Learned estimates of DFT results (not simulated directly)

We ran ML-HSE on a (311)-oriented surface of indium gallium phosphide (In26GaP27) (space group F-43m) (from the bulk band edges) and found that its valence band maximum below the vacuum level is 5.29 eV. We ran ML-r²SCAN on a (210)-oriented surface of WInLi3Cl3O9 (space group P-1) (from the bulk band edges) and found that its valence band maximum below the vacuum level is 6.40 eV. When a (0001)-oriented surface of Be3NaSbO6 (space group R-3c) (from the bulk band edges) is calculated with ML-r²SCAN, the valence band maximum below the vacuum level is 5.38 eV. We ran ML-r²SCAN+rVV10 on a (010)-oriented surface of barium bismuth aluminum sulfide (Ba2BiAlS5) (space group Pnma) (from the bulk band edges) and found that its valence band maximum below the vacuum level is 4.13 eV. When a (012)-oriented surface of francium iron iodide (FrFeI4) (space group Pnma) (from the bulk band edges) is calculated with ML-r²SCAN+U+rVV10, the valence band maximum below the vacuum level is 6.30 eV. We ran ML-HSE on a (100)-oriented surface of calcium cadmium zinc telluride (CaCdZn2Te4) (space group I-42m) (from the bulk band edges) and found that its valence band maximum below the vacuum level is 5.87 eV. We ran ML-r²SCAN on the (110) surface of PoO2 (space group Fm-3m) (from the bulk band edges) and found that its valence band maximum below the vacuum level is 5.41 eV. When a (120)-oriented surface of Na2Si2O5 (space group Pbcm) (from the bulk band edges) is calculated with ML-HSE, the valence band maximum below the vacuum level is 7.64 eV. When a (100)-oriented surface of TiSi2N4 (space group Fd-3m) (from the bulk band edges) is calculated with ML-r²SCAN, the valence band maximum below the vacuum level is 6.13 eV. We ran ML-r²SCAN on a (100)-oriented surface of barium manganese oxide (BaMnO2) (space group Cmcm) (from the bulk band edges) and found that its valence band maximum below the vacuum level is 2.89 eV. When a (10-12)-oriented surface of sodium calcium gadolinium fluoride (NaCaGdF6) (space group P3) (from the bulk band edges) is calculated with ML-HSE, the valence band maximum below the vacuum level is 10.29 eV. When a (100)-oriented surface of Cs4Te5Se9 (space group P1) (from the bulk band edges) is calculated with ML-HSE, the valence band maximum below the vacuum level is 4.81 eV. When a (031)-oriented surface of CrMgNa2F7 weberite (from the bulk band edges) is calculated with ML-r²SCAN+U, the valence band maximum below the vacuum level is 7.15 eV. We ran ML-r²SCAN on a (001)-oriented surface of GaSr7PSeN4 (space group P-1) (from the bulk band edges) and found that its valence band maximum below the vacuum level is 2.29 eV. When a (101)-oriented surface of barium hafnium vanadium oxide (BaHfV2O8) (space group C2/m) (from the bulk band edges) is calculated with ML-HSE, the valence band maximum below the vacuum level is 8.53 eV. We ran ML-HSE on a (11-23)-oriented surface of praseodymium terbium oxide (Pr3TbO6) (space group R-3) (from the bulk band edges) (remark: 4f levels left out) and found that its valence band maximum below the vacuum level is 5.74 eV. We ran ML-r²SCAN on a (0001)-oriented surface of Tl2TeO3 (space group P-3) (from the bulk band edges) and found that its valence band maximum below the vacuum level is 5.02 eV. We ran ML-r²SCAN+rVV10 on a (10-2)-oriented surface of BePO3F (space group P21/c) (from the bulk band edges) and found that its valence band maximum below the vacuum level is 9.44 eV. When a (001)-oriented surface of K3HSe2O8 (space group C2/m) (from the bulk band edges) is calculated with ML-HSE, the valence band maximum below the vacuum level is 7.15 eV. We ran ML-HSE on a (001)-oriented surface of calcium indium arsenide (Ca3InAs3) (space group Pnma) (from the bulk band edges) and found that its valence band maximum below the vacuum level is 2.91 eV. We ran ML-r²SCAN on a (111)-oriented surface of lead rhodium oxide (PbRh2O4) (space group Fd-3m) (from the bulk band edges) and found that its valence band maximum below the vacuum level is 3.51 eV. We ran ML-HSE on a (110)-oriented surface of ZrGe2I2Br4N6 (space group Pmn21) (from the bulk band edges) and found that its valence band maximum below the vacuum level is 6.93 eV. We ran ML-r²SCAN+U on a (0001)-oriented surface of NiAs2O6 (space group P-31m) (from the bulk band edges) and found that its valence band maximum below the vacuum level is 6.94 eV. When a (103)-oriented surface of lanthanum zinc oxide (La2ZnO4) (space group Pnma) (from the bulk band edges) is calculated with ML-r²SCAN, the valence band maximum below the vacuum level is 5.11 eV. When a (02-21)-oriented surface of silver copper sulfide (Ag3CuS2) (space group R-3m) (from the bulk band edges) is calculated with ML-HSE, the valence band maximum below the vacuum level is 6.25 eV. We ran ML-HSE on a (010)-oriented surface of tin vanadium oxide (SnV3O9) (space group P-1) (from the bulk band edges) and found that its valence band maximum below the vacuum level is 7.73 eV. We ran ML-HSE on a (1-10)-oriented surface of BaPoF6 (space group P-1) (from the bulk band edges) and found that its valence band maximum below the vacuum level is 8.38 eV. We ran ML-HSE on the (001) surface of Zn2GeTiN4 (space group P21) (from the bulk band edges) and found that its valence band maximum below the vacuum level is 6.58 eV. We ran ML-HSE on the (100) surface of Na3Sr2NbN4 (space group C2/c) (from the bulk band edges) and found that its valence band maximum below the vacuum level is 2.70 eV. We ran ML-r²SCAN+U on a (101)-oriented surface of calcium lead titanium oxide (CaPbTi2O6) (space group Pnna) (from the bulk band edges) and found that its valence band maximum below the vacuum level is 5.54 eV. When a (111)-oriented surface of manganese samarium sulfide (MnSm2S4) (space group Fd-3m) (from the bulk band edges) is calculated with ML-r²SCAN (remark: 4f levels left out), the valence band maximum below the vacuum level is 4.88 eV. We ran ML-HSE on a (011)-oriented surface of Ba2GeP2 (space group P21/c) (from the bulk band edges) and found that its valence band maximum below the vacuum level is 2.74 eV.